Calculated results with some random noise added

diamond (C), magnesium atom occupying a carbon site beside magnesium substituting for carbon by approximate HSE06 (remark: Mg_C–Mg_C(+2) is lower with its parts further apart; Mg_C–Mg_C(+2) may not be converged; a lower state of Mg_C–Mg_C(+2) may be missing) -> binding energy (attraction positive) for Mg_C(+1) + Mg_C(+1) → Mg_C–Mg_C(+2) 3.54 eV
baddeleyite (ZrO2), nearest-neighbor pair of Sr substituting for Zr and F at an O site by approximate HSE06 (remark: the host may rearrange around Sr_Zr(0)) -> neutral-state association energy 4.52 eV
corundum (Al2O3), substitutional La on the Al sublattice next to Si on the Al site by approximate HSE06 -> reaction energy gain for La_Al(+1) + Si_Al(+1) → La_Al–Si_Al(+2) 0 eV
diamond cubic Si (space group Fd-3m), tin at a silicon site paired with a silicon atom at an interstitial site by approximate HSE06 -> binding energy (attraction positive) for Sn_Si(0) + Si_i(+2) → Sn_Si–Si_i(+2) 0.16 eV
wurtzite GaN, F at a N site beside Be replacing a Ga atom by approximate HSE06 -> binding energy of the complex formed via Be_Ga(-1) + F_N(0) → Be_Ga–F_N(-1) 1.02 eV
monoclinic HfO2, Li at an interstitial site adjacent to the Y-on-Hf substitution by approximate HSE06 -> binding energy when E_F lies at mid-gap 0.35 eV
β-Ga2O3 (space group C2/m), nearest-neighbor pair of a Ga_i interstitial and aluminum on the gallium site by approximate HSE06 -> binding energy of the complex formed via Al_Ga(0) + Ga_i(+3) → Al_Ga–Ga_i(+3) 0.29 eV
α-quartz SiO2, Sn replacing a Si atom beside Hf at a Si site by approximate HSE06 -> energy gain upon Hf_Si(0) + Sn_Si(0) + h⁺ → Hf_Si–Sn_Si(+1) -0.26 eV